{"compound": "amorphous Ga37Nb33Si30 oxide", "method": "ML-r2SCAN", "remark": "a learned potential made the glass", "zero-frequency dielectric constant": 10}
{"compound": "glassy (SiO2)0.514(ZnO)0.369(In2O3)0.117", "method": "ML-r2SCAN", "remark": "a learned potential made the glass", "zero-frequency dielectric constant": 9}
{"compound": "amorphous Al78P12Sr10 oxide", "method": "ML-r2SCAN", "remark": "a learned potential made the glass", "zero-frequency dielectric constant": 8}
{"compound": "glassy (TiO2)0.851(La2O3)0.149", "method": "ML-r2SCAN", "remark": "a learned potential made the glass", "zero-frequency dielectric constant": 29}
{"compound": "amorphous Zr28As9Te63", "method": "ML-r2SCAN", "remark": "a learned potential made the glass", "zero-frequency dielectric constant": 23}
{"compound": "glassy B34S66 (at.%)", "method": "ML-r2SCAN", "remark": "a learned potential made the glass", "zero-frequency dielectric constant": 5.3}
{"compound": "glassy Ag4Ge38Te22Se36 (at.%)", "method": "ML-r2SCAN", "remark": "a learned potential made the glass", "zero-frequency dielectric constant": 20}
{"compound": "glassy (ZrO2)0.41(HfO2)0.38(MgO)0.17(SiO2)0.04", "method": "ML-r2SCAN", "remark": "a learned potential made the glass", "zero-frequency dielectric constant": 19}
{"compound": "amorphous Co51B22Ca16Zr11 oxide", "method": "ML-r2SCAN", "remark": "a learned potential made the glass", "zero-frequency dielectric constant": 12}
{"compound": "glassy Si0.62Al0.38O0.46N0.9", "method": "ML-r2SCAN", "remark": "a learned potential made the glass", "zero-frequency dielectric constant": 9}
{"compound": "glassy Al2O3–Y2O3 (81 mol% Al2O3, 19 mol% Y2O3)", "method": "ML-r2SCAN", "remark": "a learned potential made the glass", "zero-frequency dielectric constant": 10}
{"compound": "amorphous Ti48Sr30Sb22 oxide", "method": "ML-r2SCAN", "remark": "a learned potential made the glass", "zero-frequency dielectric constant": 17}
{"compound": "glassy (SiO2)0.827(BaO)0.126(B2O3)0.047", "method": "ML-r2SCAN", "remark": "a learned potential made the glass", "zero-frequency dielectric constant": 5.3}
{"compound": "amorphous Si69Li25Al6 oxide", "method": "ML-r2SCAN", "remark": "a learned potential made the glass", "zero-frequency dielectric constant": 5.1}
{"compound": "amorphous Ge17Sb16Se67", "method": "ML-r2SCAN", "remark": "a learned potential made the glass", "zero-frequency dielectric constant": 13}
{"compound": "melt-quenched amorphous Ta62Pb14Sb24 (at.%)", "method": "ML-r2SCAN", "remark": "a learned potential made the glass", "zero-frequency dielectric constant": 21}
{"compound": "glassy W40N43H17 (at.%, 2.559 g/cm3)", "method": "ML-r2SCAN", "remark": "a learned potential made the glass", "zero-frequency dielectric constant": 15}
{"compound": "amorphous Hf38Ba38Ge24 oxide", "method": "ML-r2SCAN", "remark": "a learned potential made the glass", "zero-frequency dielectric constant": 13}
{"compound": "glassy Na58Ta19S23 (at.%)", "method": "ML-r2SCAN", "remark": "a learned potential made the glass", "zero-frequency dielectric constant": 12}
{"compound": "glassy (La2O3)0.394(ZrO2)0.425(Y2O3)0.181", "method": "ML-r2SCAN", "remark": "a learned potential made the glass", "zero-frequency dielectric constant": 24}
{"compound": "glassy Sn16Ge30O54 (at.%)", "method": "ML-r2SCAN", "remark": "a learned potential made the glass", "zero-frequency dielectric constant": 16}
{"compound": "glassy (SiO2)0.81(Al2O3)0.149(B2O3)0.042", "method": "ML-r2SCAN", "remark": "a learned potential made the glass", "zero-frequency dielectric constant": 4.4}
{"compound": "glassy (In2O3)0.538(WO3)0.319(Ga2O3)0.076(Al2O3)0.067", "method": "ML-r2SCAN", "remark": "a learned potential made the glass", "zero-frequency dielectric constant": 15}
{"compound": "glassy (B2O3)0.653(HfO2)0.347", "method": "ML-r2SCAN", "remark": "a learned potential made the glass", "zero-frequency dielectric constant": 6.0}
{"compound": "glassy Si0.42Al0.29Hf0.29O1.69N0.11", "method": "ML-r2SCAN", "remark": "a learned potential made the glass", "zero-frequency dielectric constant": 9}
{"compound": "glassy (ZrO2)0.328(TiO2)0.316(Y2O3)0.13(HfO2)0.226", "method": "ML-r2SCAN", "remark": "a learned potential made the glass", "zero-frequency dielectric constant": 23}
{"compound": "amorphous Si61Ni39 oxide", "method": "ML-r2SCAN", "remark": "a learned potential made the glass", "zero-frequency dielectric constant": 5.7}
{"compound": "glassy Sr0.72Ca0.16La0.12O0.8N0.18", "method": "ML-r2SCAN", "remark": "a learned potential made the glass", "zero-frequency dielectric constant": 17}
{"compound": "glassy (Al2O3)0.389(TiO2)0.319(SiO2)0.292", "method": "ML-r2SCAN", "remark": "a learned potential made the glass", "zero-frequency dielectric constant": 10}
{"compound": "glassy (Ta2O5)0.515(ZrO2)0.424(GeO2)0.061", "method": "ML-r2SCAN", "remark": "a learned potential made the glass", "zero-frequency dielectric constant": 19}
{"compound": "glassy (ZnO)0.686(La2O3)0.183(SiO2)0.13", "method": "ML-r2SCAN", "remark": "a learned potential made the glass", "zero-frequency dielectric constant": 16}
{"compound": "amorphous Zn67Se18Hf9Sn6 oxide", "method": "ML-r2SCAN", "remark": "a learned potential made the glass", "zero-frequency dielectric constant": 13}